Machine-learning estimates, not calculations

When vanadium interstitial migration in monoclinic ZrO2 (3+ charge state) is calculated with ML-estimated HSE, the migration barrier is 2.37 eV.

We ran surrogate r2SCAN on Br on interstitial sites carrying total charge -1 in cubic BN and found that its diffusion barrier is 2.32 eV.

When Cl in interstitial configuration, q = +3 in 4H-SiC is calculated with ML-estimated r2SCAN, the rate-limiting migration barrier is 2.19 eV.

We ran estimated r2SCAN on interstitial Si atoms with charge 0 in GaN (wurtzite) and found that its hopping barrier for long-range diffusion is 1.34 eV.

When Co on the N site paired with a N vacancy in TiN (Fm-3m) (rock-salt) is calculated with ML-estimated r2SCAN, the rate-limiting migration barrier is 3.43 eV.

When Mn_Al bound to a nearest-neighbour Al vacancy carrying total charge +1 in Al2O3 (C2/m) (θ-phase) is calculated with surrogate r2SCAN, the migration barrier is 2.88 eV.

We ran estimated r2SCAN on Zr in interstitial configuration with charge +1 in Cu2O (Pn-3m) (cuprite) and found that its migration enthalpy is 0.56 eV.

We ran estimated r2SCAN on Be_i in charge state 0 in zinc-blende ZnSe and found that its kinetic barrier to long-range diffusion is 0.76 eV.

When the interstitial Y atom with charge +3 in SnO2 (rutile) is calculated with ML-predicted r2SCAN, the energy barrier for diffusion (excluding formation) is 0.92 eV.

When interstitially diffusing W in the +2 charge state in Si (Fd-3m) (diamond-cubic) is calculated with estimated HSE06, the migration barrier is 1.72 eV.

We ran estimated r2SCAN on Ni interstitial in the 0 charge state in LaAlO3 (R-3c) (rhombohedral) and found that its migration enthalpy is 1.27 eV.

When Ca_B with a neighbouring V_B [+2] in zinc-blende BAs is calculated with ML-estimated HSE06, the diffusion barrier is 3.72 eV.